Machine-learning estimates, not calculations

When substitutional Sn on the Al site and N substituting for O side by side in θ-Al2O3 (C2/m) is calculated with ML-HSE06, the binding energy (positive if they attract) (N_O(-1) + Sn_Al(-1) → N_O–Sn_Al(-2)) is -0.31 eV. We ran surrogate HSE06 on the Mn_i-Ni_i pair in bixbyite In2O3 and found that its binding energy for Mn_i(+1) + Ni_i(0) → Mn_i–Ni_i(+1) is 0.43 eV. We ran surrogate HSE06 on the P_Ga-V_Ga pair in β-Ga2O3 and found that its binding energy of the +1 complex is 1.39 eV. When a copper interstitial beside a carbon atom occupying a nitrogen site in Si2N2O (Cmc21) is calculated with ML-predicted HSE06, the charge-conserving binding energy for C_N(-1) + Cu_i(+1) → C_N–Cu_i(0) is 1.64 eV. We ran estimated HSE06 on a vacancy left by a missing P atom with Ca at a site normally held by In as its nearest neighbour in zinc-blende InP (F-43m) and found that its pair binding energy for a Fermi level at the conduction band's bottom is 0.28 eV. We ran ML-predicted HSE06 on Lu at a Hf site beside an Al atom occupying a Hf site in HfO2 (Pca21) and found that its binding energy (positive if they attract) (between neutral defects) is 1.26 eV. When a nearest-neighbor pair of a Zn_Si substitution and substitutional Sb on the Si sublattice in low quartz (SiO2) is calculated with ML-predicted HSE06, the pair binding energy at total charge -1 is 2.2 eV. We ran ML-predicted HSE06 on a Be_Ge substitution paired with Bi substituting for Ge in diamond-cubic Ge (Fd-3m) and found that its binding energy in the neutral charge state is 1.58 eV. We ran surrogate HSE06 on the nearest-neighbour configuration of N at an interstitial site and B on the Hf sublattice in Hf0.5Zr0.5O2 in hafnia's polar orthorhombic form, with Hf and Zr in alternate (001) planes and found that its binding energy for E_F pinned at the host's own trapped hole's level is 2.85 eV. When hafnium replacing an aluminum atom paired with lanthanum replacing an aluminum atom in wurtzite AlN is calculated with ML-predicted HSE06, the Fermi-level-dependent binding energy at the conduction band's bottom is 0.61 eV. When P occupying one Si site and Ga at a site normally held by Si on neighbouring sites in diamond cubic Si (Fd-3m) is calculated with ML-estimated HSE06, the neutral-state association energy is 1.93 eV. We ran ML-HSE06 on the nearest-neighbour configuration of the Zn-on-Si substitution and Ag substituting for Hf in HfSiO4 (I41/amd) and found that its binding energy (positive if they attract) (Ag_Hf(0) + Zn_Si(+1) → Ag_Hf–Zn_Si(+1)) is 0.75 eV.